crystal  space group  system  functional  remark  result
AuV3Hf3O2  #10  -  ML-DFT (r2SCAN)  -  ρ(300 K) 82 μΩ-cm
film of thallium on cadmium sulfide (000-1)  -  -  ML-DFT (r2SCAN)  -  energy per unit interface area 0.12 J/m^2
K2HgSn  Cmcm  -  ML-DFT (r2SCAN)  -  bulk elastic modulus 14.3 GPa
AlGe  #2  neutral vacant aluminum site, Al-rich growth conditions  ML-DFT (r2SCAN)  -  E_form 1.21 eV
YHf3N2  #71  (103) slab  ML-DFT (r2SCAN)  -  WF 3.21 eV
Fe2SmSiC  #63  (112) slab  ML-DFT (r2SCAN)  -  H adsorption energy (r2SCAN) -1.03 eV
Zn4IrRh5  #123  (001) slab  ML-RPBE  -  RPBE ΔE_ads(*H) -0.35 eV
Bi3AgLi2Se6  #107  -  ML-r2SCAN+rVV10  -  average LTC at 300 K excluding isotope scattering, from r2SCAN Boltzmann transport calculations 0.86 W/m·K
InSc3N4  P2/c  -  ML-DFT (r2SCAN)  -  predicted band gap 1.30 eV
Mo in the Al matrix (T = 850 K)  -  -  ML-DFT (r2SCAN)  -  segregation free energy at grain boundaries (ΔF_seg) -0.33 eV
Ag24CAs7HS31  #43  -  ML-DFT (r2SCAN)  -  G 12.7 GPa
IrRh3La2As4  #60  -  ML-DFT (r2SCAN)  -  G 58 GPa
amorphous hafnium aluminum oxynitride (Hf0.73Al0.27O0.819N0.697)  -  -  ML-DFT (r2SCAN)  a learned potential made the glass  total dielectric constant (electronic + ionic) 20.7
Sn3HfNd4O14  #227  -  ML-r2SCAN0  without LO-TO splitting  highest optical phonon frequency at Γ 773 cm-1
Cd3In2S6 (2L)  -  -  ML-r2SCAN+rVV10  this method failed a lab check  W_sep 0.435 J/m^2
hexagonal rhenium(0001)/tetragonal lanthanum copper oxysulfide (102) contact  -  -  ML-r2SCAN+rVV10 with HSE06 band edges  this method failed a lab check  Schottky barrier to the conduction band 1.48 eV
rhombohedral iridium trifluoride (0001) deposited on α-Li3N(10-10)  -  -  ML-r2SCAN+rVV10  this method failed a lab check  ideal work of separation 3.31 J/m^2
Zr3PBe4  R-3m  (01-18) surface  ML-DFT (r2SCAN)  -  O adsorption energy (r2SCAN) -3.27 eV
Na2Li6PtO6  R-3  -  ML-DFT (r2SCAN)  -  mh 3.7 mₑ
film of ZrOs2 on diamond(111)  -  -  ML-DFT (r2SCAN)  -  energy per unit interface area 3.27 J/m^2
BiSc3Sb2  #15  -  ML-r2SCAN+rVV10  -  predicted band gap 0.00 eV
InCaSrN  #63  (021) slab  ML-DFT (r2SCAN)  -  WF 2.82 eV
MnIrPdIn  P21/m  (001) surface  ML-DFT (r2SCAN)  -  WF 4.52 eV
strontium hafnate/Ba0.5Sr0.5Zr0.75Sn0.25O3 interface (substrate: Ba0.5Sr0.5Sn0.25Ge0.75O3(001))  -  -  an ML model of a dielectric-dependent hybrid+SOC  this method failed a lab check  band offset VBM(SrHfO3) − VBM(Ba0.5Sr0.5Zr0.75Sn0.25O3) 0.13 eV